Crystal, Symmetry, Method, Result
K3Na3CoHgH11, I4/mcm, ML-r²SCAN shifted to the HSE06 gap, n(0) 1.74
Cu1 Ir1 Sc1 Si2, #65, ML-r²SCAN, imaginary dielectric function ε2(633 nm) 15.8
La3 Zr5, #140, ML-r²SCAN, E_form (SOC) 0.09 eV atom⁻¹
Au12 C25 V36, #157, ML-r²SCAN, N(EF) 0.554 per eV per atom